# ML estimates for possibly hypothetical materials

compound	theory	remark	Young's modulus [GPa]
melt-quenched amorphous S0.72P0.16As0.12	ML-r2SCAN+rVV10	a learned potential made the glass	12.3
amorphous La39Sb18Se43	ML-r2SCAN+rVV10	a learned potential made the glass	44.9
melt-quenched amorphous Hf0.5Si0.28Ta0.22O2.11	ML-r2SCAN+rVV10	a learned potential made the glass	102
melt-quenched amorphous boron tantalum oxynitride (B0.97Ta0.03O1.113N0.278)	ML-r2SCAN+rVV10	a learned potential made the glass	54
melt-quenched amorphous Sc0.27Ta0.27Nb0.23Ti0.23O2.12	ML-r2SCAN+rVV10	a learned potential made the glass	104
54.5HfO2·25.1GeO2·15.7WO3·4.7In2O3 glass	ML-r2SCAN+rVV10	a learned potential made the glass	92
melt-quenched amorphous B0.67Mg0.18W0.15O1.64	ML-r2SCAN+rVV10	a learned potential made the glass	45.1
melt-quenched amorphous Nb0.37Sn0.37Zn0.21Ga0.05O1.95	ML-r2SCAN+rVV10	a learned potential made the glass	100